Learned estimates of DFT results for real and hypothetical materials

cubic BAs(100)/cubic Cu2O(110) interface | ML-r2SCAN+rVV10 (remark: this method failed a lab check) | ideal work of separation: 1.9 J m⁻²
tetragonal IrO2(110)/orthorhombic Ag3Sn(001) interface, fit 4 | ML-r2SCAN+rVV10 (remark: this method failed a lab check) | ideal work of separation: 1.9 J m⁻²
glassy Si25.7La9.7B4.8O32.9N26.9 | ML-r2SCAN+rVV10 (remark: a learned potential made the glass) | density (d): 3.8 g/cm³
ZnCdSe (Zn content 31.25%)/ZnMgS (Zn content 12.5%) heterostructure grown on InP(001) | ML-HSE06 + spin-orbit coupling (remark: this method failed a lab check) | valence band discontinuity ΔE_v (positive if higher in Zn0.3125Cd0.6875Se): 1.2 eV
B3AlAs4 in I-42m, Al migration by the interstitial mechanism, charge: 3, path: the easiest | ML-r2SCAN on a learned potential's paths | migration energy: 0.9 eV
triclinic KCu2AsS3 in #2 | ML-DFT (r2SCAN) | static ε_r: 10
triclinic Rb3GdSiRh3Se9 in #2 | ML-hybrid DFT (HSE06) | estimated energy band gap: 1.4 eV
monoclinic ZnGa2GeMo2O10 in #13 | ML-DFT (r2SCAN) | E_f: -1.9 eV atom⁻¹
2L-NiCl2(H2O)2 | ML-r2SCAN+rVV10 (remark: this method failed a lab check) | W_sep: 0.46 J m⁻²
Al0.4375Ga0.5625As/AlAs0.375Sb0.625 on GaAs(001) | ML-HSE06 + spin-orbit coupling (remark: this method failed a lab check) | valence band discontinuity ΔE_v (positive if higher in Al0.4375Ga0.5625As): -0.7 eV
Mo(110) in contact with LiYF4(112) (scheelite structure) | ML-r2SCAN+rVV10 (remark: this method failed a lab check) | ideal work of separation: 0.7 J m⁻²
cubic CsPbCl3(100)/tetragonal Cr5B3(101) interface | ML-r2SCAN+rVV10 (remark: this method failed a lab check) | ideal work of separation: 1.6 J m⁻²
hexagonal Mo2Ni3Si in #194 | ML-r2SCAN, from the Fermi surface | ⟨ħω_p⟩: 2.7 eV
rhombohedral ordered ZnSe0.8S0.2 in #160, In at the Zn position (In(Zn)), in the growth that favours it most | ML-r2SCAN with HSE06 band edges (remark: further charges may be stable) | midgap formation energy: 0.1 eV
triclinic C26H27FO4 in #1 | ML-r2SCAN+rVV10 | electron effective mass: 11 m0
hexagonal Zr5Al3C(10-10)/hexagonal GaN(10-10) stack | ML-r2SCAN+rVV10 with HSE06 band edges (remark: this method failed a lab check) | electron injection barrier: 0.9 eV